# Predictions of a model fitted to DFT for materials that may not exist

monoclinic MoO<sub>2</sub> (10-1) with a cubic RbF (100) overlayer by ML-r²SCAN+rVV10 (remark: this method failed a lab check) -> work of separation 0.28 J/m²
amorphous 66TeO<sub>2</sub>-29GeO<sub>2</sub>-5TiO<sub>2</sub> (mol%) by ML-r²SCAN+rVV10 (remark: a learned potential made the glass) -> formation energy -1.37 eV/atom
B4 Np1 O16 Ta3 (space group P1, triclinic) by ML-DD-r²SCANH with spin-orbit coupling -> predicted band gap 3.61 eV
CoSi<sub>2</sub> (110)/1L SnO by ML-r²SCAN+rVV10 -> unrelaxed work of separation 1.43 J/m²
Pb (100)/1L antimonene by ML-r²SCAN+rVV10 with HSE06 band edges (remark: this method failed a lab check) -> electron barrier 0.68 eV
Hf6Ta3As4Fe6 (space group P-3m1) by ML-DFT (r2SCAN) -> shear modulus 94 GPa
In (001)/1L GeSe by ML-r²SCAN+rVV10 -> unrelaxed work of separation 0.51 J/m²
S1 Sn1 Th1 (space group P4/nmm, tetragonal) by ML-hybrid DFT (HSE06) -> predicted band gap 0.00 eV
As1 Ge1 O4 (space group C2/c, monoclinic), F replacing O, at the allowed chemical potentials that minimize its formation energy by ML-r²SCAN with HSE06 band edges (remark: further charges may be stable) -> formation energy with Fermi level in mid gap 0.93 eV
monoclinic BiSe<sub>2</sub> (100) with a tetragonal PbTiO<sub>3</sub> (100) overlayer by ML-r²SCAN+rVV10 (remark: this method failed a lab check) -> work of separation 0.73 J/m²
In1 O4 Sb1 (010) (space group Pnc2, orthorhombic), from the bulk band edges by ML-DFT (r2SCAN) -> ionization potential 8.34 eV
cubic GaN (110) on monoclinic Cu<sub>2</sub>GeSe<sub>3</sub> (010) by ML-r²SCAN+rVV10 with HSE06 band edges -> valence offset (film less substrate) -1.78 eV
N8 Nd4 O2 Sm1 Tb1 (241) (space group C2/m, monoclinic) by ML-RPBE -> adsorption energy of N by RPBE 0.84 eV
trigonal Co<sub>2</sub>AlSi<sub>2</sub> (01-11) on top of rhombohedral CaCN<sub>2</sub> (01-12) by ML-r²SCAN+rVV10 with HSE06 band edges (remark: this method failed a lab check) -> electron barrier 2.24 eV
Ga1 Ni1 Zn4 (space group Pmma, orthorhombic), Zn–Ga exchange defect, charge: 0 by ML-DFT (r2SCAN) -> energy to exchange two nearby atoms 0.09 eV
Gd1 Ge1 Zn1 (10-12) (space group P6<sub>3</sub>/mmc, hexagonal) by ML-DFT (r2SCAN) -> work function 3.84 eV